Machine-learning estimates, not calculations

With ML-predicted HSE06, we obtain for Y on Ga's site next to a vacancy of Zn in crystalline InGaZnO4, with Ga and Zn ordered in rows a pair binding energy (Y_Ga(0) + v_Zn(-2) → Y_Ga–v_Zn(-2)) of 0.34 eV.

Calculations on interstitial O and the S-on-Ge substitution side by side in germanium with ML-predicted HSE06 yield a binding energy of the neutral pair of 0.62 eV.

Calculations on interstitial Cr next to interstitial vanadium (V, which isn't a vacancy) in diamond cubic Si [Fd-3m] with ML-HSE06 hybrid DFT yield a binding energy (positive if they attract) (between neutral defects) of 1.11 eV.

With ML-HSE06, we obtain for Li on the C sublattice adjacent to As occupying one Si site in 4H-SiC [P63mc] a fixed-charge binding energy (q = +1) of 1.25 eV.

Calculations on I on O's site next to Nb on Zr's site in baddeleyite (ZrO2) with estimated HSE06 yield an energy lowering upon pairing, I_O(+3) + Nb_Zr(+1) → I_O–Nb_Zr(+4) of -0.29 eV.

Calculations on Be on Ca's site next to interstitial Be in fluorite CaF2 with estimated HSE06 yield an energy lowering upon pairing, Be_Ca(+1) + Be_i(+2) → Be_Ca–Be_i(+3) of 0.14 eV.

Calculations on the Cu interstitial adjacent to Ba substituting for La in rhombohedral LaAlO3 with surrogate HSE06 yield a binding energy of the +2 complex of 0.6 eV.

Calculations on Ti on In's site next to W on In's site in bixbyite In2O3 [Ia-3] with ML-predicted HSE06 yield a E_B (neutral) of -0.51 eV.

Calculations on a C atom occupying an O site next to a vacant O site in zincite (ZnO) with ML-HSE06 yield a binding energy (positive if they attract) (between neutral defects) of 0.39 eV.

Calculations on the first-neighbour pair formed by Fe on the Si sublattice and F on the O sublattice in sinoite (Si2N2O) with ML-estimated HSE06 yield a reaction energy gain for F_O(+1) + Fe_Si(-1) → F_O–Fe_Si(0) of 1.63 eV.

Calculations on the In_Ga-Sn_Ga pair in wurtzite GaN with ML-HSE06 yield a binding energy (positive if they attract) (Fermi level at the valence band's top) of -0.02 eV.

With ML-predicted HSE06, we obtain for the C_Se-N_Se pair in zinc-blende ZnSe a pair binding energy at total charge +1 of 1.52 eV.

Calculations on C on the S site beside C on the S site in bulk 2H-WS2 with surrogate HSE06 yield a binding energy for E_F pinned at the valence band's top of 1.37 eV.

With ML-estimated HSE06, we obtain for an interstitial Cu atom in the first coordination shell of the Si interstitial in alpha-quartz SiO2 [P3221] a complex binding energy for total charge +1 of 1.85 eV.

Calculations on Si at a site normally held by As directly beside Sc occupying one Ga site in zinc-blende GaAs [F-43m] with ML-HSE06 yield a binding energy (positive if they attract) (between neutral defects) of 0.04 eV.

Calculations on the Ca-on-Hf substitution with Be occupying one Hf site as its nearest neighbour in monoclinic HfO2 [P21/c] with estimated HSE06 yield a complex binding energy, Be_Hf(+1) + Ca_Hf(0) → Be_Hf–Ca_Hf(+1) of 1.53 eV.

Calculations on a complex of substitutional F on the O sublattice and a Na atom occupying an Al site in corundum (Al2O3) with ML-estimated HSE06 yield a charge-neutral pair binding energy of 8.13 eV.

With ML-estimated HSE06, we obtain for substitutional Al on the Ga site and Cd on the Ga sublattice side by side in beta-Ga2O3 a pair binding energy for a Fermi level at the host's own trapped hole's level of 0.08 eV.

Calculations on the Al_Mg-Y_Mg pair in MgO [Fm-3m] with surrogate HSE06 yield a binding energy evaluated at mid-gap of -0.38 eV.

Calculations on a complex of substitutional boron on the carbon sublattice and a V_C vacancy in C [Fd-3m] with ML-estimated HSE06 yield an energy released by the reaction B_C(-1) + v_C(+2) → B_C–v_C(+1) of 3.79 eV.

Calculations on Sc on Al's site next to interstitial O in wurtzite AlN with ML-estimated HSE06 yield a binding energy with pair and constituents neutral of 0.52 eV.

With estimated HSE06, we obtain for the C_N substitutional defect and Mg on the B sublattice on neighbouring sites in h-BN [P63/mmc] a binding energy (positive if they attract) (C_N(+1) + Mg_B(+1) → C_N–Mg_B(+2)) of 1.68 eV.

Calculations on the Mg_Sc-K_i pair in bixbyite Sc2O3 with estimated HSE06 yield a binding energy (positive if they attract) (Mg_Sc(-1) + K_i(+1) → Mg_Sc–K_i(0)) of 0.63 eV.

With ML-HSE06, we obtain for In on Sn's site next to Li on Sn's site in rutile SnO2 [P42/mnm] a binding energy (positive if they attract) (In_Sn(-1) + Li_Sn(0) → In_Sn–Li_Sn(-1)) of 0.68 eV.

Calculations on the nearest-neighbour configuration of Ca occupying one Zr site and the Be_i defect in Hf0.5Zr0.5O2 in hafnia's polar orthorhombic form, with Hf and Zr in alternate (001) planes with estimated HSE06 yield a binding energy (positive if they attract) (Ca_Zr(-2) + Be_i(+2) → Ca_Zr–Be_i(0)) of 1.06 eV.

With estimated HSE06, we obtain for a Ca_Ge substitution next to Hf in place of one Ge atom in quartz-type GeO2 a binding energy (positive if they attract) (Ca_Ge(+1) + Hf_Ge(0) → Ca_Ge–Hf_Ge(+1)) of 0.82 eV.

Calculations on interstitial chlorine beside lithium in place of one copper atom in Cu2O [Pn-3m] with surrogate HSE06 yield a pair binding energy at total charge +1 of 0.64 eV.

With ML-predicted HSE06, we obtain for the Al_Sr-F_i pair in tetragonal SrTiO3 [I4/mcm] a fixed-charge binding energy for Al_Sr(+1) + F_i(+1) → Al_Sr–F_i(+2) of 0.3 eV.

With ML-predicted HSE06, we obtain for the 1NN complex of B substituting for In with Fe at an interstitial site in zinc-blende InP a binding energy (attraction positive) for B_In(0) + Fe_i(+2) → B_In–Fe_i(+2) of 0.43 eV.